Rough figures, taken from calculations and perturbed at random.

The grain boundary segregation free energy that approximate r²SCAN assigns to Pt in Mo at 500 K is -1.10 eV.
With approximate r²SCAN, the dopant energy at the interface relative to that in bulk Si0.5Ge0.5 for Bi in place of Ge or Si at the interface of Si0.5Ge0.5 on Si(111) (1.95×10¹⁴ per cm²) (remark: the alloy is an ordered stand-in) is about -0.05 eV.
The approximate HSE06 data give the migration barrier along [0 0 1] for S diffusing interstitially in rutile tin dioxide (charge state +2) as about 1.4 eV.
The table lists the approximate HSE06 E_bind for Fermi level at the host's own trapped hole's level (energy cost of separating the pair) for Li on Ga's site next to Ti on Ga's site in beta-Ga2O3 (C2/m) as about 0.14 eV.
The dopant energy at the interface relative to that in bulk Si0.25Ge0.75 that approximate r²SCAN assigns to Cl_i at the Ge/Si0.25Ge0.75(001) heterointerface (0.79×10¹⁴ cm⁻²) (remark: another sort of site lies lower; the alloy is an ordered stand-in) is about 0.07 eV.
For the valence band offset ΔEv (positive if lower in SbI3) for monolayer SbI3 stacked on monolayer MoTe2 (remark: this method failed a lab check: barrier for holes), the approximate r²SCAN+rVV10 with HSE06 band edges value is about 1.47 eV.
